Q: What does an ML model of the study of adsorption in HSE06+D4 (starting from r²SCAN's structures) give for a Li4CaBi2(0001) slab in #166?
A: The S* adsorption energy ΔE_ads (hybrid DFT, HSE06+D4) is -0.71 eV.

Task: estimate the ML model of the study of adsorption in HSE06+D4 (starting from r²SCAN's structures) result for an YCu2As2(0001) slab in #164.
Answer: H* adsorption energy ΔE_ads (hybrid DFT, HSE06+D4) -0.21 eV

Q: What does ML-r²SCAN give for the (31-40) surface of SrAg3Te3 in P63/m?
A: The ΔE_H* (r2SCAN) is 0.02 eV.

Task: estimate the ML-r²SCAN result for the (011) surface of Ag2Sb2S5 in P-1.
Answer: r2SCAN Ead(CO) -0.29 eV

Task: estimate the ML-RPBE result for a BaSc4Al5(101) slab in #123.
Answer: Ead of O using RPBE -2.65 eV

Q: What does ML-RPBE give for the (10-1) surface of Li3CaSc in P21/m?
A: The Ead of N using RPBE is -2.02 eV.

Task: estimate the ML-r²SCAN result for the (111) surface of BaCu2O4 in C2/c.
Answer: r2SCAN Ead(NH3) -1.24 eV

Q: What does an ML model of the study of adsorption in HSE06 (starting from r²SCAN's structures) give for a Ga5As3Se3(010) slab in #25?
A: The adsorption energy E_ads of S at the HSE06 level is 0.02 eV.

Task: estimate the ML-RPBE result for the (102) surface of CoPd6Zn in P4/mmm.
Answer: Ead of C using RPBE 2.23 eV

Q: What does an ML model of the study of adsorption in HSE06 (starting from r²SCAN's structures) give for a GaHf2O4(010) slab in #8?
A: The adsorption energy E_ads of F at the HSE06 level is -2.19 eV.

Task: estimate the ML model of the study of adsorption in HSE06 (starting from r²SCAN's structures) result for a HfCrSi2(010) slab in #55.
Answer: adsorption energy E_ads of Cl at the HSE06 level -2.11 eV

Q: What does ML-RPBE give for a BaMg11Ag(20-1) slab in #12?
A: The Ead of H using RPBE is -0.24 eV.

Q: What does ML-r²SCAN give for a HfSn2Ge(112) slab in #139?
A: The ΔE_O* (r2SCAN) is -1.21 eV.

Task: estimate the ML-RPBE result for a Sr2MnO3S(104) slab in #129.
Answer: Ead of O using RPBE 1.38 eV

Task: estimate the ML model of the study of adsorption in HSE06+D4 (starting from r²SCAN's structures) result for the (110) surface of ZnIn2O4 in Fd-3m.
Answer: OH adsorption energy (HSE06+D4) 0.97 eV

Task: estimate the ML-RPBE result for an Al7Ge(331) slab in #225.
Answer: Ead of H using RPBE 0.05 eV

Task: estimate the ML model of the study of adsorption in HSE06+D4 (starting from r²SCAN's structures) result for a Zr2MnIn(11-1) slab in #10.
Answer: H* adsorption energy ΔE_ads (hybrid DFT, HSE06+D4) -1.16 eV

Task: estimate the ML-RPBE result for a Mg2Ag2Bi(201) slab in #127.
Answer: Ead of N using RPBE 0.90 eV

Q: What does an ML model of the study of adsorption in HSE06+D4 (starting from r²SCAN's structures) give for the (10-13) surface of Ti2Pd3Si in P63/mmc?
A: The H2O adsorption energy (HSE06+D4) is -1.02 eV.

Q: What does ML-RPBE give for the (110) surface of Hf5Rh3 in P4/mmm?
A: The E_ads of CO (RPBE) is -2.63 eV.

Task: estimate the ML-RPBE result for a Mg5NiAg4(211) slab in #123.
Answer: Ead of O using RPBE -1.07 eV

Task: estimate the ML model of the study of adsorption in HSE06+D4 (starting from r²SCAN's structures) result for a C16H19NO4(10-1) slab in #4.
Answer: S* adsorption energy ΔE_ads (hybrid DFT, HSE06+D4) 0.42 eV

Q: What does an ML model of the study of adsorption in HSE06 (starting from r²SCAN's structures) give for a La3Ru4(101) slab in #71?
A: The adsorption energy E_ads of O at the HSE06 level is -1.96 eV.

Task: estimate the ML-RPBE result for a CrPd15Sn4(113) slab in #123.
Answer: E_ads of NH2 (RPBE) -0.05 eV